Surrogate-model predictions

TiSi₂(111) (Fddd)/CsH(110); surrogate r2SCAN+rVV10 (remark: this method failed a lab check: work of separation); ideal work of separation 0.65 J/m2
Er(0001)/MgCl₂(0001); surrogate r2SCAN+rVV10 (remark: this method failed a lab check: work of separation); ideal work of separation 0.42 J/m2
Fm-3m Cu(110) on I41md NbP(001); surrogate r2SCAN+rVV10; ideal work of separation 3.71 J/m2
Ru(101̄1)/LuPd(110); surrogate r2SCAN+rVV10; ideal work of separation 4.08 J/m2
rhombohedral Al₂O₃(0001)/ThO₂(111); surrogate r2SCAN+rVV10; ideal work of separation 1.42 J/m2
P-6m2 TaN(11-20) on Pca21 ZrO2(110); surrogate r2SCAN+rVV10 (remark: this method failed a lab check: work of separation); ideal work of separation 3.29 J/m2
Nb₂C(0001)/Ru(0001) interface; surrogate r2SCAN+rVV10 (remark: this method has passed no lab check, and failed one on pairs that react); ideal work of separation 5.84 J/m2
NdPt₂(110)/YIr₂(110); surrogate r2SCAN+rVV10; ideal work of separation 4.45 J/m2
ZrTe₂(0001)/Y₂C₃(110); surrogate r2SCAN+rVV10; ideal work of separation 1.52 J/m2
TaN(112̄0) (P6̄m2)/Bi₂Te₃(0001); surrogate r2SCAN+rVV10 (remark: this method failed a lab check: work of separation); ideal work of separation 1.53 J/m2
LaSn₃(100)/RuAl(100); surrogate r2SCAN+rVV10; ideal work of separation 4.42 J/m2
TiO(001)/TmTl(100); surrogate r2SCAN+rVV10; ideal work of separation 2.93 J/m2